Rough figures, taken from calculations and perturbed at random

| Compound | Space group | Case | Functional | Remark | Result |
|---|---|---|---|---|---|
| orthorhombic nickel monosilicide | - | diffusion of the Cr_Ni-Vac_Ni complex | approximate r²SCAN | - | migration energy barrier along the [0 1 0] direction 2.23 eV |
| corundum aluminium oxide | - | diffusion of the Cl_O-Vac_O complex, q = +1 | approximate r²SCAN | At the highest saddle the closed shell isn't the lowest electronic state | Em in the (0 0 1) plane 5.02 eV |
| rutile tin(IV) oxide | - | Na interstitial migration, q = +1 | approximate r²SCAN | - | migration energy barrier along the [0 0 1] direction 0.25 eV |
| BN | P63/mmc | Cu migration by the interstitial mechanism, hexagonal, charge +1 | approximate HSE06 | The lowest form's or the saddle's largest moves, in the smaller cell and then in HSE06, add up to over 0.8 Å, so HSE06's value is less sure | Em in the (0 0 1) plane 0.05 eV |
| bcc wolfram | - | O interstitial migration | approximate r²SCAN | - | migration barrier for 3D diffusion 0.13 eV |
| hcp titanium | - | diffusion of the Nb_Ti-Vac_Ti complex | approximate r²SCAN | - | Em in the (0 0 1) plane 0.41 eV |
| garnet Y3Al5O12 | - | Li interstitial migration, q = +1 | approximate r²SCAN | - | migration barrier for 3D diffusion 0.2 eV |
| Sc2O3 | Ia-3 | P migration by the interstitial mechanism, bixbyite, charge +5 | approximate HSE06 | r2SCAN's barrier changed by -0.66 eV from the smaller supercell to the larger, so it may not be converged in the cell's size | migration barrier for 3D diffusion 2.27 eV |
| zinc-blende boron monoarsenide | - | diffusion of the Sc_B-Vac_B complex, q = -3 | approximate HSE06 | - | migration barrier for 3D diffusion 3.79 eV |
| rhombohedral lanthanum aluminum oxide | - | Br interstitial migration, q = -1 | approximate r²SCAN | - | migration barrier for 3D diffusion 1.93 eV |
| zinc-blende aluminium arsenide | - | Cu interstitial migration, q = +1 | approximate r²SCAN | - | migration barrier for 3D diffusion 0.18 eV |
| HfZrO4 | Pc | S migration by the interstitial mechanism, ordered ferroelectric, charge -2 | approximate r²SCAN | In r2SCAN a form with the displaced host atom further from the guest, or the host further rearranged, lies up to 0.2 eV below the lowest compact form | Em in the (0 1 0) plane 1.44 eV |
| ordered zinc-blende Si0.5Ge0.5 | - | Co interstitial migration, q = 0, unpaired electrons: 1 | approximate HSE06 | The lowest form's or the saddle's largest moves, in the smaller cell and then in HSE06, add up to over 0.8 Å, so HSE06's value is less sure; In HSE06 the form with 3 unpaired electrons is 0.11 eV lower, and its own barrier is 0.89 eV | migration barrier for 3D diffusion 0.44 eV |
| 3C-carborundum | - | Cl interstitial migration, q = -1 | approximate r²SCAN | At the lowest form or the saddle a carrier is only weakly bound, and spreads over much of the supercell | migration barrier for 3D diffusion 0.74 eV |
| LiTaO3 | R3c | In migration by the interstitial mechanism, rhombohedral, charge +3 | approximate r²SCAN | - | Em in the (0 0 1) plane 3.84 eV |
| anatase titanium(IV) oxide | - | P interstitial migration, q = +5 | approximate r²SCAN | - | migration barrier for 3D diffusion 2.59 eV |